Source of all values: a machine-learned model estimating the named method's output, not calculations or measurements. Some random noise has been added.

The surrogate HSE06 functional places the binding energy of the complex for neutral defects (positive = bound) for O on N's site next to interstitial Al in wurtzite GaN (P63mc) at 0.1 eV.
For the vacancy-dopant cluster In2SiV in α-germanium, surrogate HSE06 gives the total binding energy (neutral cluster relative to all its separate neutral parts, positive if bound) as 1.86 eV.
The table lists the surrogate HSE06 pairing energy for neutral pair from neutral constituents (energy cost of separating the pair) for the platinum interstitial adjacent to a titanium dopant on a gallium site (Pt_i–Ti_Ga) in zinc-blende gallium(III) arsenide as about 1.52 eV.
For reference, the surrogate r2SCAN segregation energy (energy change on moving the dopant from inside the semiconductor to its most stable interface site) for Be occupying one Si site at the buried interface of Ti3Rh5 (relaxed from COD 1523696)-covered Si(111) (remark: an idealized interface) is -1.7 eV.
According to surrogate r2SCAN, the segregation energy (minimum dopant energy over interface sites minus its energy within the semiconductor) for substitutional Ge on the Si site located at the Si(110)/CaSi boundary (remark: an idealized interface) equals -0.02 eV.
For Ti(0001) deposited over an amount of C equivalent to 0.55 ML on NbO(110) (niobium monoxide structure) (remark: not checked against measurements), the surrogate r2SCAN relaxed separation energy per unit area is 3.90 J m-2.
The table lists the surrogate HSE06 binding energy (neutral pair from neutral constituents, > 0 is attractive) for Be on Si's site next to interstitial Ag in diamond cubic Si (Fd-3m) as 2.1 eV.
Surrogate HSE06 | the vacancy-dopant cluster GeSb3V in diamond cubic Si | total binding energy (fully separated minus clustered, neutral charge states throughout) | about 5.22 eV
The surrogate r²SCAN+rVV10 prediction for the relaxed work of separation of SiC(10-10) (4H structure) covered first with 2.2 atoms/nm² of N and then with Rh(001) (remark: this method failed its lab check) is 3.7 J m-2.
Property: neutral-state binding energy; system: a defect pair in ML MoTe2 with Sc on the Te sublattice next to a vacant Te site; surrogate HSE06 value: 0.45 eV.
Surrogate r2SCAN segregation energy (negative when the best interface site is more stable than a site inside the semiconductor) for the Mg (hcp)/Si(100) heterointerface hosting one N atom in place of a host Si atom (remark: an idealized interface): about -3.1 eV.
Checked the surrogate HSE06 interstitial detachment energy (cost of moving the added interstitial far from the cluster, all species neutral) for the complex formed when an interstitial Cu atom joins a vacancy with three C on neighbouring lattice sites in diamond cubic Si (Fd-3m) and got 3.14 eV.
Applied to Pb(001) on NiSi(011) (MnP structure) with 8.1 B atoms per square nanometre where the two meet (remark: not checked against measurements), surrogate r2SCAN gives the relaxed adhesion energy (work per area to split the interface, minimized over which surface keeps the impurity) as 0.5 J m-2.
The predicted work of adhesion (energy per area to part the interface into relaxed surfaces, leaving the impurity where the energy is lower) for Os(0001) bonded to Ni2Si(210) (Co2Si structure) with 12.1 S atoms per square nanometre in between (remark: this method has passed no lab check, and failed one on pairs that react), using surrogate r²SCAN+rVV10, is 1.91 J m-2.
With the surrogate r2SCAN functional, the interfacial work of separation for CuZn(110) bonded to CoSi2(111) (fluorite structure) with an amount of Cl equivalent to 1/3 ML in between (remark: not checked against measurements) works out to about 0.46 J m-2.
Q: What is the surrogate HSE06 sequential binding energy (energy with which the preformed neutral cluster holds one further neutral interstitial) for a dopant-vacancy complex of composition BV in Si-I with an extra Hf atom between lattice sites attached? A: 4.5 eV.
Note on the In-on-Si substitution at the interface of Cd (hcp) on Si(111) (remark: an idealized interface): interfacial dopant segregation energy with surrogate r2SCAN is -1.1 eV.
